Estimates for ideal, clean interfaces

When I4/mmm KAgO(101) on P3121 GeO2(10-10) is calculated with estimated r2SCAN+rVV10, the work of separation is 1.1 J/m². When a film of monoclinic HfO2(10-1) on cubic Lu2Ti2O7(110) is calculated with estimated r2SCAN+rVV10, the work of separation is 2 J/m². When a film of bcc Li(100) on hexagonal Y5Ge3(10-10) is calculated with estimated r2SCAN+rVV10, the work of separation is 1.5 J/m². We ran estimated r2SCAN+rVV10 on a film of cubic BaNbO3(110) on hexagonal ZnO(11-20) (remark: this method failed a lab check: work of separation) and found that its work of separation is 1.5 J/m². We ran estimated r2SCAN+rVV10 on a film of InSe(0001) [P6_3/mmc] on rhombohedral KDyS2(0001) and found that its work of separation is 0.2 J/m². We ran estimated r2SCAN+rVV10 on P6/mmm YCu5(11-21) on Fm-3m Co(111) and found that its work of separation is 3.3 J/m². When a film of trigonal Co2AlSi2(0001) on cubic ZrC(100) is calculated with estimated r2SCAN+rVV10, the work of separation is 2.7 J/m². We ran estimated r2SCAN+rVV10 on a film of cubic NiMnSb(100) on hexagonal MoTe2(0001) (remark: this method failed a lab check: work of separation) and found that its work of separation is 1.1 J/m². When a film of CsCl-type NdZn(111) on hexagonal TaB2(0001) is calculated with estimated r2SCAN+rVV10, the work of separation is 3.9 J/m². We ran estimated r2SCAN+rVV10 on a film of cubic MgAu(100) on CrB-type TaB(010) and found that its work of separation is 4 J/m². We ran estimated r2SCAN+rVV10 on Na(110) on Si3N4(10−10) (α-silicon nitride structure) (remark: this method failed its lab check) and found that its work of separation is 1.5 J/m². We ran estimated r2SCAN+rVV10 on a film of orthorhombic ZrGe2(010) on rhombohedral ZnTiO3(0001) (remark: this method failed a lab check: work of separation) and found that its work of separation is 1.4 J/m². When a film of C15 ZrW2(110) on CsCl-type HoHg(110) is calculated with estimated r2SCAN+rVV10, the work of separation is 3.4 J/m². We ran estimated r2SCAN+rVV10 on a film of hexagonal Tb(10-11) on hexagonal Zr5Al3C(10-10) and found that its work of separation is 2.5 J/m². When a film of tetragonal Ba3SiO5(001) on ferroelectric orthorhombic HfO2(100) is calculated with estimated r2SCAN+rVV10, the work of separation is 1.5 J/m². We ran estimated r2SCAN+rVV10 on a film of cubic YSe(100) on tetragonal TiAl(110) and found that its work of separation is 2 J/m². When a film of fcc Rh(100) on hexagonal Mo2GaC(10-10) is calculated with estimated r2SCAN+rVV10, the work of separation is 3.4 J/m². We ran estimated r2SCAN+rVV10 on R-3m KBiS2(11-20) on P63mc CdBr2(0001) [4H polytype] and found that its work of separation is 0.3 J/m². We ran estimated r2SCAN+rVV10 on a film of hexagonal HfB2(10-11) on cubic CuCl(110) (remark: this method failed a lab check: work of separation) and found that its work of separation is 1.7 J/m². When a film of L12 VIr3(100) on hexagonal LaZn5(0001) is calculated with estimated r2SCAN+rVV10, the work of separation is 4.5 J/m². We ran estimated r2SCAN+rVV10 on a film of orthorhombic Ir2Si(100) on hexagonal Hf(0001) and found that its work of separation is 5.9 J/m². When a film of cubic V3Ge(111) on rhombohedral RbLuO2(0001) is calculated with estimated r2SCAN+rVV10 (remark: this method failed a lab check: work of separation), the work of separation is 0.4 J/m². When a film of tetragonal ZrO2(101) on α-CdP2(100) is calculated with estimated r2SCAN+rVV10, the work of separation is 0.6 J/m². We ran estimated r2SCAN+rVV10 on Y(0001) in contact with zircon-structured HfSiO4(100) (remark: this method failed a lab check: a work of adhesion's change between two substrates) and found that its work of separation is 1.8 J/m².